Estimates, from a fitted model

For each compound: ML-estimated band gap [eV]; ML-estimated volume per atom [Å³]; ML-estimated Debye temperature [kelvins]; ML-estimated melting point T_m [K]; ML-estimated thermal conductivity [W/(m K)]
TlPH2Cl2F8: 4.14 15.89 156 307 0.73
Te0.39O0.61: 3.28 15.43 245 988 2.90
Ba2TmSbO6: 4.32 14.69 459 2483 3.77
cubic Hf0.85Pt0.15O2 (Fm-3m): 3.07 11.57 422 2351 3.74
La2MgCoSe6: 0.66 23.7 239 1406 0.87
Ba1.92Ce0.04Nd0.04MgSi1.5Ge0.5O7: 6.01 14.99 421 1836 1.94
ZnSnSe3: 1.72 26.2 191 1012 1.64
Ba3La3Co0.6Cu5.4O14: 1.64 13.50 375 1655 2.23
rhombohedral NiS0.9Se0.1 (R3m): 0.39 14.38 390 1350 7.8
TlNdTe4: 0.49 33.3 160 1115 0.84
Cs4HgI6: 3.32 48.9 84.9 730 0.355
tetragonal Na3TeBrO4 (P4/nmm): 3.79 16.88 289 1111 1.69
Ge0.59Sn0.41Te: 0.47 29.3 178 786 0.96
CsTl0.9Cl2.4Br0.6: 2.47 34.3 122 629 0.385
LiTa0.3Nb0.7O3: 3.91 10.56 513 1553 3.22
Gd4Ho6O15: 5.46 14.91 388 2543 3.66